Estimates, from a fitted model

Columns: ML-estimated bandgap [eV]; ML-estimated highest phonon frequency [cm⁻¹]; ML-estimated bulk modulus [GPa]; ML-estimated thermal conductivity [W/m·K]; ML-estimated formation energy [eV/atom]
BaSb 0.49 152 31.4 1.44 -1.13
Ge$_{0.96}$Si$_{0.04}$S$_{2}$ [No. 137] 2.7 503 31.6 6.0 -0.49
Sn2Sb2Se3S2 0.9 269 36.9 0.82 -0.38
Ag$_{0.17}$In$_{5}$Cu$_{0.83}$S$_{8}$ 1.4 358 67 2.71 -0.69
Lu0.15Sc0.85CuCa0.03O2 [R-3m] 3.9 713 146 4.34 -2.65
LiLaCo$_{2}$H$_{7}$ 1.6 1673 65 12.9 -0.38
NI$_{2.95}$Cl$_{0.05}$ 1.6 803 8.8 0.93 0.33
Cl$_{3}$Cs$_{0.99}$K$_{0.01}$Rb$_{0.9}$ 3.5 254 11.3 0.61 -1.87
CoSc$_{2}$O$_{4}$ 3.4 672 184 6.8 -3.17
Eu$_{2}$S$_{0.9}$O$_{2.1}$ 2.2 423 115 3.53 -3.07
LaZnB$_{3}$O$_{7}$ [No. 67] 6.2 1247 162 3.72 -2.89
CuGaB$_{14}$ 2.0 1120 184 18.6 -0.08
K$_{3}$Er$_{3}$P$_{4}$S$_{16}$ 3.0 573 25.1 1.22 -1.25
AgSmCdSe$_{3}$ 1.7 187 52 0.73 -1.14
Ni$_{0.3}$Mg$_{0.7}$O 4.4 528 165 16.3 -2.54
Sc0.98Cu0.02NiSb 0.29 248 107 7.1 -0.95